Machine-learning estimates, not calculations

ML-estimated r2SCAN gives bromine migration by the interstitial mechanism in LaAlO3 in R-3c (rhombohedral, charge -1) a migration barrier of 1.3 eV. surrogate HSE06 predicts that Ti on the Hf sublattice immediately neighbouring a single Fe atom replacing Hf in HfZrO4 in Pc (an ordered alloy) (remark: shallow levels aren't counted) has a (+1/0) level measured from the valence band maximum of 0.77 eV. surrogate HSE06 predicts that Cu replacing a Si atom paired with O at a C site in 4H-SiC (remark: shallow levels aren't counted) has a transition level for 0/-1 relative to the VBM of 1.66 eV. ML-HSE06 gives the Si_Cd-V_Cd pair, q = 0 in CdTe (zinc-blende) a migration barrier of 2.08 eV. surrogate HSE06 gives Pt on the Si site beside a Pd_Si substitution in silicon an energy released by the reaction Pd_Si(0) + Pt_Si(0) → Pd_Si–Pt_Si(0) of 1.22 eV. ML-HSE06 gives As on O's site next to F on O's site in C-type Y2O3 a binding energy in the neutral charge state of 2.97 eV. surrogate HSE06 predicts that the Se_As-Na_i pair in zinc-blende GaAs in F-43m has an energy gain upon Se_As(+1) + Na_i(+1) + 2 e⁻ → Se_As–Na_i(0) of -0.06 eV. ML-HSE06 predicts that a vacancy on the O site beside substitutional Ag on the Al sublattice in theta-Al2O3 in C2/m has a complex binding energy, Ag_Al(-1) + v_O(+2) → Ag_Al–v_O(+1) of 2.26 eV. ML-estimated HSE06 gives As on W's site next to Cd on W's site in 2H-WSe2 (remark: shallow levels aren't counted) a transition level above valence band (-2/-3) of 1.3 eV. ML-r2SCAN gives Mn atom at an interstitial site with charge 0 in BAs (zinc-blende) an activation energy for migration of 1.69 eV. ML-estimated HSE06 gives migration of interstitial sulfur in ZnTe in F-43m (zinc-blende, charge -2) a long-range migration barrier of 1.03 eV. ML-estimated HSE06 gives the Cu interstitial carrying total charge 0 in tetragonal ZrO2 a hopping barrier for long-range diffusion of 1.38 eV. surrogate HSE06 predicts that the Al_In substitutional defect as a nearest neighbour of the Si-on-Ga substitution in crystalline InGaZnO4, with Ga and Zn ordered in rows has a neutral-state association energy of 0.02 eV. ML-estimated HSE06 predicts that a complex of a C atom occupying an Al site and S in place of one N atom in wurtzite AlN has a binding energy for E_F pinned at the valence band's top of 0.32 eV. estimated r2SCAN predicts that interstitial Ni diffusion in Cu2O in Pn-3m (cuprite, charge +2) has an energy barrier for diffusion (excluding formation) of 0.78 eV. surrogate HSE06 predicts that the nearest-neighbour configuration of a single C interstitial and As on the Ga sublattice in β-Ga2O3 has a neutral complex dissociation energy of 1.1 eV. ML-estimated HSE06 predicts that the Na_Si-S_O complex in α-quartz SiO2 in P3221 (remark: shallow levels aren't counted) has a transition level above valence band (-1/-3) of 5.16 eV. surrogate HSE06 gives Mg on Si's site next to Te on N's site in sinoite (Si2N2O) (remark: shallow levels aren't counted) a transition level below conduction band (+2/+1) of 5.88 eV. surrogate HSE06 predicts that interstitial Co, q = +1 in LiTaO3 in R3c (rhombohedral) has a migration barrier of 1.39 eV. estimated HSE06 predicts that W at a site normally held by Ce in the first coordination shell of the Si_Ce substitutional defect in fluorite CeO2 has an energy gain upon Si_Ce(0) + W_Ce(-2) → Si_Ce–W_Ce(-2) of 0.35 eV. surrogate HSE06 predicts that the P_Ge substitutional defect as a nearest neighbour of a single Ti atom replacing Ge in germanium has a neutral binding energy of 0.24 eV. ML-predicted HSE06 predicts that the +2 state of S_int in YOF (rhombohedral) has a hopping barrier for long-range diffusion of 1.51 eV. ML-r2SCAN predicts that Sn(i), q = 0 in AlAs in F-43m (zinc-blende) has a kinetic barrier to long-range diffusion of 1.02 eV. ML-r2SCAN gives the -6 state of Be_Sn + V_Sn complex in SnO2 (rutile) a migration enthalpy of 1.83 eV.